Neural-network predictions for possibly hypothetical materials (not simulated directly):

According to ML-r²SCAN+U, PdSO3·2H2O [P212121] has a predicted bandgap of 2.17 eV.
According to ML-r²SCAN+rVV10, Ti(0001) on TiB(210) (FeB structure) (remark: this method failed a lab check) has an ideal work of separation of 4.59 J/m2.